Surrogate-model predictions for materials that may not exist (not calculations)

ML-r²SCAN+SOC gives NaMgPaS4 (Imma) a r2SCAN gap with the coupling of 1.9 eV.